Estimates from a network trained on simulations for possibly hypothetical materials.

When ThSe₂ (Pnma) is calculated with ML-r2SCAN and r2SCAN+rVV10, the electronic part of the relative permittivity (εel) is 9.9. We ran ML-HSE06 hybrid DFT on Li₂₄Hf₇Sc₈SiO₄₀ (Imm2) and found that its electronic part of the relative permittivity (εel) is 3.35. We ran ML-HSE06 hybrid DFT on LaMo(VO₄)₂ (P3̄m1) and found that its electronic part of the relative permittivity (εel) is 4.22. We ran ML-HSE06 hybrid DFT on MgZn₃In₂Ge₂F₁₄ (Pca2₁) and found that its electronic part of the relative permittivity (εel) is 2.73. We ran ML-HSE06 hybrid DFT on RbPrS₂ (R3̄m) and found that its electronic part of the relative permittivity (εel) is 4.39. When Cu₆HfTaTe₇I (Cm) is calculated with ML-r2SCAN meta-GGA, the ε∞ (r2SCAN) is 8.1. When N3FeCoO7 (I4mm) is calculated with ML-r2SCAN+U and PBEsol+U, the electronic part of the relative permittivity (εel) is 3.78. When GeC (P3m1) is calculated with ML-r2SCAN meta-GGA, the electronic part of the relative permittivity (εel) is 7.30. We ran ML-r2SCAN meta-GGA on Rb₂Sr₃Ag₄Ge₃F₂₄ (P2₁/c) and found that its electronic part of the relative permittivity (εel) is 2.30. When C16H14CoN2O5 (P-1) is calculated with ML-r2SCAN meta-GGA, the ε∞ (r2SCAN) is 3.20. We ran ML-r2SCAN meta-GGA on CaCuSF (P4/nmm) and found that its electronic part of the relative permittivity (εel) is 5.09. When Ti₃Bi₄S₄O₈ (P4₂/m) is calculated with ML-r2SCAN meta-GGA, the ε∞ (r2SCAN) is 9.2. We ran ML-r2SCAN meta-GGA on Li2CGeO5 (P1) and found that its ε∞ (r2SCAN) is 2.63. When YAsS₃ (P2₁/m) is calculated with ML-r2SCAN and r2SCAN+rVV10, the electronic part of the relative permittivity (εel) is 7.33. We ran ML-HSE06 hybrid DFT on Ca₂NbN₃ (Cmc2₁) and found that its electronic part of the relative permittivity (εel) is 4.91. We ran ML-r2SCAN meta-GGA on V7Cr2Ag2SbO28 (P-1) and found that its ε∞ (r2SCAN) is 5.26.